Surrogate-model predictions for possibly hypothetical materials (not first-principles results)

When the Mo3Pd–ZrO2 interface is calculated with ML-r2SCAN (remark: a learned potential made the glass), the unrelaxed work of separation is 2.38 J/m². We ran ML-r2SCAN on Ti3Y on amorphous HfO2 (remark: a learned potential made the glass) and found that its unrelaxed work of separation is 3.95 J/m². When the Cr3Ca–Al2O3 interface, with 4.5 O/nm² at the interface is calculated with ML-r2SCAN (remark: a learned potential made the glass), the unrelaxed work of separation is 2.38 J/m². When the Mn3Co–ZrO2 interface is calculated with ML-r2SCAN (remark: a learned potential made the glass), the unrelaxed work of separation is 2.77 J/m². We ran ML-r2SCAN on the crystalline Ta3Pd–HfO2 interface (remark: a learned potential made the glass) and found that its unrelaxed work of separation is 3.32 J/m². We ran ML-r2SCAN on Ru3Cr on amorphous Al2O3 (remark: a learned potential made the glass) and found that its unrelaxed work of separation is 1.77 J/m². We ran ML-r2SCAN on the Ru3Cu–Al2O3 interface (remark: a learned potential made the glass) and found that its unrelaxed work of separation is 1.48 J/m². We ran ML-r2SCAN on the crystalline W3AlN4–Al2O3 interface, with 4.5 O/nm² at the interface (remark: a learned potential made the glass) and found that its unrelaxed work of separation is 4.02 J/m². We ran ML-r2SCAN on Tc3Ni on amorphous HfO2 (remark: a learned potential made the glass) and found that its unrelaxed work of separation is 2.39 J/m². When the Tc3Tl–ZrO2 interface is calculated with ML-r2SCAN (remark: a learned potential made the glass), the unrelaxed work of separation is 0.71 J/m². We ran ML-r2SCAN on AlCu on amorphous ZrO2 with 4.5 O/nm² between them (remark: a learned potential made the glass) and found that its unrelaxed work of separation is 3.59 J/m². We ran ML-r2SCAN on the LuCa–ZrO2 interface (remark: a learned potential made the glass) and found that its unrelaxed work of separation is 4.11 J/m². When the crystalline Ru3Ti–SiO2 interface is calculated with ML-r2SCAN (remark: a learned potential made the glass), the unrelaxed work of separation is 1.82 J/m². We ran ML-r2SCAN on the Sr3Rh–HfSiO4 interface (remark: a learned potential made the glass) and found that its unrelaxed work of separation is 2.31 J/m². When the largely disordered LuW–SiO2 interface is calculated with ML-r2SCAN (remark: a learned potential made the glass), the unrelaxed work of separation is 3.68 J/m². We ran ML-r2SCAN on the Mo3Tl–HfO2 interface (remark: a learned potential made the glass) and found that its unrelaxed work of separation is 0.96 J/m². We ran ML-r2SCAN on largely disordered RePt on amorphous HfO2 (remark: a learned potential made the glass) and found that its unrelaxed work of separation is 2.30 J/m². We ran ML-r2SCAN on the PtZn–HfO2 interface (remark: a learned potential made the glass) and found that its unrelaxed work of separation is 1.48 J/m². When BaCr on amorphous HfO2 is calculated with ML-r2SCAN (remark: a learned potential made the glass), the unrelaxed work of separation is 2.43 J/m². We ran ML-r2SCAN on the CaMn–ZrO2 interface (remark: a learned potential made the glass) and found that its unrelaxed work of separation is 3.14 J/m². When the largely disordered ZnIr–ZrO2 interface is calculated with ML-r2SCAN (remark: a learned potential made the glass), the unrelaxed work of separation is 1.82 J/m². When the AuCa–ZrO2 interface is calculated with ML-r2SCAN (remark: a learned potential made the glass), the unrelaxed work of separation is 2.45 J/m². When the Cu3Zr–ZrO2 interface, with 4.5 O/nm² at the interface is calculated with ML-r2SCAN (remark: a learned potential made the glass), the unrelaxed work of separation is 3.79 J/m². When Pt3Ir on amorphous HfO2 is calculated with ML-r2SCAN (remark: a learned potential made the glass), the unrelaxed work of separation is 1.56 J/m². When Pt3Bi on amorphous Al2O3 with 2 O/nm² between them is calculated with ML-r2SCAN (remark: a learned potential made the glass), the unrelaxed work of separation is 1.22 J/m². When the crystalline W3AlN4–ZrO2 interface, with 7 O/nm² at the interface is calculated with ML-r2SCAN (remark: a learned potential made the glass), the unrelaxed work of separation is 4.62 J/m². We ran ML-r2SCAN on the Ir3W–ZrO2 interface (remark: a learned potential made the glass) and found that its unrelaxed work of separation is 2.32 J/m². When the Cu3Zr–ZrO2 interface is calculated with ML-r2SCAN (remark: a learned potential made the glass), the unrelaxed work of separation is 2.64 J/m². When the Ta3Pt–Al2O3 interface, with 4.5 O/nm² at the interface is calculated with ML-r2SCAN (remark: a learned potential made the glass), the unrelaxed work of separation is 2.63 J/m². When the Al3Tc–SiO2 interface is calculated with ML-r2SCAN (remark: a learned potential made the glass), the unrelaxed work of separation is 0.75 J/m². We ran ML-r2SCAN on the Ta3Zn–HfSiO4 interface (remark: a learned potential made the glass) and found that its unrelaxed work of separation is 1.40 J/m². We ran ML-r2SCAN on the crystalline Zr3Ni–ZrO2 interface, with 7 O/nm² at the interface (remark: a learned potential made the glass) and found that its unrelaxed work of separation is 3.54 J/m².